Estimated by a model fitted to DFT

ML-predicted HSE run on cubic Y2O3 (Ia-3, No. 206), Al-for-Y substitution neighboring a Sn-for-Y substitution (Al_Y–Sn_Y) (remark: shallow levels aren't counted) finished: (2-/3-) CTL above the VBM = 5.36 eV
surrogate HSE run on InGaZnO4 (P2/m), As on Zn's site next to interstitial O, an ordered alloy finished: association energy (neutral pair from neutral constituents, positive = bound) = 1.55 eV